Q: What does ML-r²SCAN+rVV10 give for Fr2(OI)Cl (P21/m)?
A: The hole effective mass mp* is 3.8 m0.